Predictions of a model fitted to DFT for possibly hypothetical materials (not simulated directly).

Crystal & Space group & System & Functional & Remark & IP [eV] \\
\hline
GeSnS3 & P21/c & (100) surface & ML-r2SCAN+rVV10 & - & 5.7 \\
calcium metavanadate (CaV₂O₆) & C2/m, No. 12 & (001) slab & ML-r2SCAN & - & 7.5 \\
barium orthostannate (Ba₂SnO₄) & Pbam, No. 55 & (201) slab & ML-r2SCAN & - & 3.9 \\
hafnium germanate (HfGeO₄) & I4₁/a, No. 88 & (001) slab & ML-r2SCAN & - & 7.9 \\
Ho₃LuZn₄Ga₄O₁₆(001) & P1̄, No. 2 & - & ML-r2SCAN & 4f levels left out & 6.1 \\
KVO₂F₂(201) & P2₁, No. 4 & - & ML-r2SCAN+rVV10 & - & 7.1 \\
K₂Ti₇N₁₀(201̄) & C2/m, No. 12 & - & ML-r2SCAN & - & 3.8 \\
RuSe2 & Pnnm & (101) surface & ML-r2SCAN & - & 4.9 \\
CdMgO2 & R-3m & (10-14) surface & ML-r2SCAN & - & 5.1 \\
tetragonal calcium chloride(110) & - & - & ML-r2SCAN & - & 7.8 \\
AgCdBeBS₄(112) & I4̄, No. 82 & - & ML-r2SCAN+rVV10 & - & 6.1 \\
Mg₄Ti₃Al₈SiN₁₆(11̄0) & P1̄, No. 2 & - & ML-PBEsol & - & 4.6 \\
Ag₂TeF₆(010) & Cmce, No. 64 & - & ML-r2SCAN & - & 6.7 \\
Li3Ti3VPt4In4 & R3m & (01-18) surface & ML-r2SCAN & - & 3.8 \\
MnGa2S4 & C2/c & (010) surface & ML-r2SCAN & - & 5.9 \\
GeTi₃O₈(010) & Cc, No. 9 & - & ML-r2SCAN & - & 7.8 \\